Estimated by a model fitted to DFT

Task: estimate the ML-HSE06 result for a Zr atom occupying a Be site beside a Fe atom occupying a Be site in wurtzite BeO (remark: shallow levels aren't counted).
Answer: +2/+1 charge-state transition energy above the VBM 5.47 eV

Task: estimate the ML-predicted HSE06 result for a complex of gallium substituting for titanium and tungsten on the titanium site in anatase TiO2 (remark: shallow levels aren't counted).
Answer: energy of the +3/+2 transition below the conduction band bottom 3.19 eV

Q: What does ML-predicted HSE06 give for Mo on W's site next to Mo on W's site in 2H-WS2 (P63/mmc)?
A: The charge-conserving binding energy for Mo_W(0) + Mo_W(0) → Mo_W–Mo_W(0) is -0.17 eV.

Task: estimate the ML-HSE06 result for interstitial Na next to interstitial vanadium (V, which isn't a vacancy) in wurtzite GaN (P63mc).
Answer: binding energy of the complex (positive if bound) for Naᵢ• + vanadiumᵢ• -> (Naᵢ–vanadiumᵢ)•• -0.13 eV

Q: What does ML-HSE06 give for a single Al atom replacing Hf immediately neighbouring Nb at a site normally held by Hf in polar orthorhombic HfO2?
A: The binding energy (positive if they attract) (between neutral defects) is 3.21 eV.

Q: What does ML-estimated HSE06 give for the nearest-neighbour pair of an interstitial F atom and one Te atom in place of a host Ge atom in diamond-cubic Ge (Fd-3m)?
A: The fixed-charge binding energy for Te_Ge(+2) + F_i(-1) → Te_Ge–F_i(+1) is 0.79 eV.

Q: What does ML-predicted HSE06 give for a complex of a single Li interstitial and interstitial N at nearest-neighbour separation in diamond cubic Si?
A: The binding energy of the complex formed via Li_i(+1) + N_i(0) → Li_i–N_i(+1) is 0.68 eV.

Task: estimate the estimated r2SCAN result for Si-site Cr with an adjacent Si vacancy in the -2 charge state in SiC (P63mc) (4H).
Answer: migration enthalpy 3.77 eV

Task: estimate the ML-r2SCAN result for interstitial Ta diffusion in Si3N4 (P63/m) (β-phase, charge 0).
Answer: migration enthalpy 1.09 eV

Task: estimate the ML-r2SCAN result for vacancy-assisted F on As sites (with V_As) carrying total charge +3 in GaAs (F-43m) (zinc-blende).
Answer: migration barrier 2.31 eV

Task: estimate the estimated HSE06 result for the Mg_Si-V_N pair in Si2N2O (Cmc21) (remark: shallow levels aren't counted).
Answer: location of ε(0/-1) above the valence band edge 1.46 eV

Q: What does surrogate HSE06 give for Cu on Mg's site next to Mn on Mg's site in MgO (Fm-3m)?
A: The binding energy (Fermi level at the valence band's top) is -0.73 eV.